AlPdY₂ [P4/mmm] | ML-r²SCAN | colour parameter L* 77.9